Estimated by a model fitted to DFT

According to ML-predicted r2SCAN+rVV10, Fm-3m Pt(100) on Fd-3m LiGa(111) has a work of separation of 3.68 J/m². According to ML-predicted r2SCAN+rVV10, an anti-ThCr2Si2-type La2BiO2 (103)/β′-NbRu (111) junction has a work of separation of 2.38 J/m². According to ML-predicted r2SCAN+rVV10, a hexagonal NdGa2 (0001)/orthorhombic Ag2BaSnSe4 (010) junction (remark: this method failed a lab check: work of separation) has a work of separation of 2.35 J/m². At the ML-predicted r2SCAN+rVV10 level, P3121 IrGe4(0001) on Pm-3m HoTl(111) shows a work of separation of 2.62 J/m². According to ML-predicted r2SCAN+rVV10, a monoclinic ZrTe3 (001)/hexagonal MoSe2 (0001) junction (remark: this method failed a lab check: work of separation) has a work of separation of 0.3 J/m². At the ML-predicted r2SCAN+rVV10 level, an orthorhombic CaTi2O4 (001)/B20 PdGa (100) junction shows a work of separation of 1.63 J/m². At the ML-predicted r2SCAN+rVV10 level, a hexagonal MgB2 (10-10)/cubic MgS (100) junction (remark: this method failed a lab check: work of separation) shows a work of separation of 1.05 J/m². According to ML-predicted r2SCAN+rVV10, a Cu3Au-type PaIr3 (110)/hexagonal Zr5Al3C (10-10) junction has a work of separation of 5.01 J/m². According to ML-predicted r2SCAN+rVV10, a CsCl-type LiTl (100)/orthorhombic PtSi (011) junction has a work of separation of 1.91 J/m². According to ML-predicted r2SCAN+rVV10, a hexagonal AuSn (0001)/α-Pt2Si (100) junction has a work of separation of 2.17 J/m². At the ML-predicted r2SCAN+rVV10 level, K (110) deposited on Zr-terminated SrZrO3 (010) (remark: this method failed a lab check: a work of adhesion's change between two substrates) shows a work of separation of 0.64 J/m². At the ML-predicted r2SCAN+rVV10 level, P63/mmc Tc(0001) on I41/amd YSi2(101) shows a work of separation of 3.75 J/m².